# Surrogate-model predictions for materials that may not exist (not first-principles results)

| Formula | Space group | Functional | Average speed of sound [km/s] |
|---|---|---|---|
| MgMnV2O7 | C2 | ML-r²SCAN+U | 3.65 |